Machine-learning estimates, not calculations

Ga on Al's site next to interstitial Mn in alpha-Al2O3 (R-3c) was studied in ML-estimated HSE, where its binding energy for Ga_Al⁰ + Mnᵢ⁴⁺ → (Ga_Al–Mnᵢ)⁴⁺ (positive means attraction) equals 0.12 eV.
Within ML-HSE, the tantalum-titanium pair (Ta_Ga–Ti_Zn) in IGZO (P2/m, #10) (ordered mixed crystal) is found to have a binding energy for Ta_Ga²⁺ + Ti_Zn²⁺ + 2 e⁻ → (Ta_Ga–Ti_Zn)²⁺ (positive means attraction) of -0.75 eV.
The carbon-iron pair (Cᵢ–Feᵢ) in o-hafnia (Pca2₁, #29) was studied in estimated HSE, where its binding energy for Fermi level at the host's own trapped hole's level (positive means attraction) equals -2.46 eV.
Within ML-HSE, the carbon-chlorine pair (C_O–Cl_O) in cuprite copper(I) oxide is found to have a binding energy for C_O⁻ + Cl_O⁰ → (C_O–Cl_O)⁻ (positive means attraction) of 0.7 eV.